Machine-learning estimates, not calculations

With ML-estimated HSE06, we obtain for a carbon vacancy neighboring arsenic incorporated on the carbon sublattice in 4H-SiC (space group P63mc) a binding energy (positive if they attract) (Fermi level at the valence band's top) of -0.2 eV. With ML-predicted HSE06, we obtain for selenium incorporated on the oxygen sublattice neighboring molybdenum incorporated on the aluminum sublattice in theta-Al2O3 (space group C2/m) (remark: shallow levels aren't counted) a transition level above valence band (+2/+1) of 2 eV.